# Machine-learning estimates for real and hypothetical materials (not first-principles results)

compound, space group, case, method, remark, result
VTe2/MoSSe monolayer (Se side down), -, -, ML-r2SCAN+rVV10, -, unrelaxed work of separation 0.3 J/m²
OsCoB3 (1 5 0) surface, No. 63, -, ML-DFT-r2SCAN, -, work function 5.1 eV
interface between Cu3Au(111) and α-cristobalite-structured SiO2(101), -, -, ML-r2SCAN+rVV10 with HSE06 band edges, -, electron barrier 4.0 eV
Mn7Ge3O20, No. 8, Ga at the Ge position, ML-r2SCAN with HSE06 band edges, further charges may be stable, transition level above valence band (0/-1) 0.9 eV
yttrium oxyselenide, No. 164, vacancy on the O sublattice, ML-DD-RSH-CAM, further charges may be stable, transition level above valence band (+1/0) 2.5 eV
interface between Cr(110) and YOF(0001), -, -, ML-r2SCAN+rVV10 with HSE06 band edges, -, electron barrier 2.4 eV
SrIrCl6, Imm2, -, ML-r2SCAN+rVV10, -, formation energy -1.5 eV/atom
Ag(111)/ZrNCl monolayer, -, -, ML-r2SCAN+rVV10, -, unrelaxed work of separation 0.4 J/m²
LaPdAuSn, No. 164, -, ML-DFT-r2SCAN, -, bulk modulus 89 GPa
K2Ti2Nb3As3O20, No. 4, -, ML-r2SCAN+rVV10, -, static dielectric constant 21
Si0.69Al0.19Y0.12O1.68N0.11 glass, -, -, ML-DFT-r2SCAN, a learned potential made the glass, formation energy -2.9 eV/atom
Sr3Cu2O4, C2/m, -, ML-DFT-r2SCAN, -, electron effective mass 0.9 m_e
Lu4MgMo2O12, P-1, -, ML-r2SCAN+U and HSE06, -, static dielectric constant 21
Hf, P63/mmc, dilute Nb solute, ML-DFT-r2SCAN, -, heat of solution from its element 0.6 eV
ScTcSi, No. 129, -, ML-DFT-r2SCAN, -, formation energy -0.8 eV/atom
HfSe3 in bilayer form, -, -, ML-r2SCAN+rVV10, this method failed a lab check, work of separation 0.34 J/m²
YIn2GeTe4 (0 0 1) surface, No. 10, -, ML-r2SCAN+rVV10, -, surface energy 0.3 J/m2
TlVAs2S6, No. 13, "neutral vacancy on the Tl sublattice, under thallium-rich conditions", ML-r2SCAN+rVV10, -, formation energy 1.7 eV
MnIn2GaO6, No. 1, -, ML-DFT-HSE06, -, predicted band gap 2.7 eV
AgMg2InSe4, No. 8, -, ML-r2SCAN+rVV10, -, mean lattice thermal conductivity with one isotope of each element at 300 K by the Boltzmann equation in r2SCAN 1.2 W/(m K)
TlBS3, No. 14, "Ni at the S position, optimal growth conditions for forming the defect", ML-r2SCAN with HSE06 band edges, further charges may be stable, formation energy with Fermi level in mid gap 1.9 eV
LuSeF (1 0 1) surface, No. 129, -, ML-DFT-PBEsol, -, surface energy 0.7 J/m2
Cs2NpF8, P1, -, ML-DFT-HSE06, -, predicted band gap 3.4 eV
FeGaGe2, No. 139, -, ML-DFT-r2SCAN, -, formation energy 0.2 eV/atom